ML-r²SCAN+rVV10 gives amorphous hafnium aluminum zirconium oxide (Hf0.52Al0.35Zr0.13O1.825) (remark: a learned potential made the glass) a density of 7.18 g/cm³.
ML-r²SCAN+rVV10 predicts that amorphous Sc55Sn45 oxynitride with 34% N (remark: a learned potential made the glass) has a density of 5.22 g/cm³.
ML-r²SCAN+rVV10 predicts that amorphous titanium zirconium bismuth oxide (Ti0.46Zr0.45Bi0.09O1.955) (remark: a learned potential made the glass) has a density of 5.22 g/cm³.
ML-r²SCAN+rVV10 gives amorphous silicon phosphorus aluminum oxide (Si0.64P0.29Al0.07O2.11) (remark: a learned potential made the glass) a density of 2.31 g/cm³.
ML-r²SCAN+rVV10 gives amorphous Zr-doped SnO2 (7 cation % Zr) (remark: a learned potential made the glass) a density of 6.48 g/cm³.
ML-r²SCAN+rVV10 gives amorphous As-Ge-Se-Zr (24 at.% Ge, 24 at.% Se and 22 at.% Zr, balance As) (remark: a learned potential made the glass) a density of 5.31 g/cm³.
ML-r²SCAN gives amorphous Co-B (41 at.% B, balance Co) (remark: a learned potential made the glass) a density of 7.69 g/cm³.
ML-r²SCAN+rVV10 gives amorphous Hf68Ge20P12 oxide (remark: a learned potential made the glass) a density of 7.33 g/cm³.
ML-r²SCAN+rVV10 predicts that amorphous Se-Sb-As (17 at.% Sb and 8 at.% As, balance Se) (remark: a learned potential made the glass) has a density of 4.73 g/cm³.
ML-r²SCAN predicts that amorphous Zn89P11 (remark: a learned potential made the glass) has a density of 6.27 g/cm³.
ML-r²SCAN+rVV10 gives amorphous Ni53Si47 oxynitride with 6% N (remark: a learned potential made the glass) a density of 3.57 g/cm³.
ML-r²SCAN+rVV10 predicts that amorphous Sb-S-As-Se (24 at.% S, 17 at.% As and 10 at.% Se, balance Sb) (remark: a learned potential made the glass) has a density of 5.09 g/cm³.
ML-r²SCAN+rVV10 predicts that amorphous Al-doped Ga2O3 (12 cation % Al) (remark: a learned potential made the glass) has a density of 5.02 g/cm³.
ML-r²SCAN+rVV10 gives amorphous silicon titanium aluminum oxide (Si0.57Ti0.25Al0.18O1.91) (remark: a learned potential made the glass) a density of 2.61 g/cm³.
ML-r²SCAN+rVV10 predicts that amorphous Ga17P7Se76 (remark: a learned potential made the glass) has a density of 4.32 g/cm³.
ML-r²SCAN+rVV10 gives amorphous silicon sodium boron oxide (Si0.55Na0.27B0.18O1.505) (remark: a learned potential made the glass) a density of 2.24 g/cm³.
ML-r²SCAN predicts that amorphous Si-In-B (10 at.% In and 8 at.% B, balance Si) (remark: a learned potential made the glass) has a density of 3.96 g/cm³.
ML-r²SCAN+rVV10 gives amorphous boron tin silicon hafnium oxide (B0.58Sn0.25Si0.13Hf0.04O1.71) (remark: a learned potential made the glass) a density of 3.56 g/cm³.
ML-r²SCAN+rVV10 gives amorphous tungsten magnesium oxide (W0.66Mg0.34O2.32) (remark: a learned potential made the glass) a density of 5.41 g/cm³.
ML-r²SCAN predicts that amorphous Mo66B12P22 (remark: a learned potential made the glass) has a density of 8.44 g/cm³.
ML-r²SCAN+rVV10 gives amorphous indium phosphorus zinc silicon oxide (In0.32P0.26Zn0.25Si0.17O1.72) (remark: a learned potential made the glass) a density of 4.52 g/cm³.
ML-r²SCAN+rVV10 gives amorphous Zr-In-Si-O (cation ratio Zr:In:Si = 80:12:8) (remark: a learned potential made the glass) a density of 5.42 g/cm³.
ML-r²SCAN+rVV10 predicts that amorphous Zn-La-Hf-O (cation ratio Zn:La:Hf = 78:14:8) (remark: a learned potential made the glass) has a density of 6.17 g/cm³.
ML-r²SCAN+rVV10 gives amorphous Al74Ba18La8 oxynitride with 32% N (remark: a learned potential made the glass) a density of 4.02 g/cm³.
ML-r²SCAN+rVV10 gives amorphous Al-Ti-O (cation ratio Al:Ti = 81:19) (remark: a learned potential made the glass) a density of 3.35 g/cm³.
ML-r²SCAN+rVV10 gives amorphous Fe82Zn18 oxynitride with 50% N (remark: a learned potential made the glass) a density of 5.31 g/cm³.
ML-r²SCAN+rVV10 predicts that amorphous Ge27Ag15Te44Se14 (remark: a learned potential made the glass) has a density of 5.89 g/cm³.
ML-r²SCAN+rVV10 predicts that amorphous niobium hafnium lanthanum titanium oxide (Nb0.6Hf0.21La0.13Ti0.06O2.235) (remark: a learned potential made the glass) has a density of 5.57 g/cm³.
ML-r²SCAN predicts that amorphous Ta-Ti-Si (26 at.% Ti and 15 at.% Si, balance Ta) (remark: a learned potential made the glass) has a density of 11.93 g/cm³.
ML-r²SCAN+rVV10 gives amorphous Se-As-S (27 at.% As and 27 at.% S, balance Se) (remark: a learned potential made the glass) a density of 3.78 g/cm³.
ML-r²SCAN+rVV10 predicts that amorphous Te-Ge-Ta (42 at.% Ge and 5 at.% Ta, balance Te) (remark: a learned potential made the glass) has a density of 5.61 g/cm³.
ML-r²SCAN predicts that amorphous Co-Fe-Cr (21 at.% Fe and 18 at.% Cr, balance Co) (remark: a learned potential made the glass) has a density of 8.19 g/cm³.